These calculated values have been blurred a little, so none is exact.

[approximate HSE06 + spin-orbit coupling] The hole barrier from the first layer into the second for the junction between Zn0.4375Mg0.5625S0.5625Se0.4375 and AlAs1−xSbx (x = 0.0625), coherently strained to (110)-oriented GaAs is about -1.49 eV.
Applied to monolayer GaS/graphite, approximate r2SCAN+rVV10 gives the unrelaxed work of separation as 0.51 J/m².
The approximate r2SCAN meta-GGA prediction for the binding energy (positive if they attract) (v_Ca(+1) + v_F(+1) → v_Ca–v_F(+2)) of the Vac_{Ca}-Vac_{F} complex in cubic CaF2 (remark: the host may rearrange around v_Ca–v_F(+2); a lower state of v_Ca–v_F(+2) may be missing; the host may rearrange around v_Ca(+1); a lower state of v_Ca(+1) may be missing) is about -0.39 eV.
In approximate HSE06 (VASP, on a learned potential's structure, coarse mesh), the segregation energy per defect associated with the Ru (10-15) GB with S_i (site 3) + O_Ru (loose site) is -1.18 eV.
Approximate r2SCAN+rVV10 with HSE06 band edges | a film of NbB2(0001) [P6/mmm] on Si3N4(10-10) [P31c] (remark: this method failed a lab check: a barrier's change between two metals on one substrate) | electron barrier | about 3.6 eV
With exchange and correlation described by approximate r2SCAN+rVV10 with HSE06 band edges, the hole barrier from the lower sheet into the upper for a bilayer with ZrNCl on top of PbI2 (remark: this method failed a lab check: barrier for holes) is 0.4 eV.
